Machine-learning estimates for possibly hypothetical materials (not first-principles results)

We ran ML-DFT (r2SCAN) on LiH2PO4 in P41 and found that its electron effective mass m* is 0.56 m0.
We ran ML-r2SCAN+rVV10 on FrMnP in P4/nmm, #129 and found that its electron effective mass m* is 0.45 m0.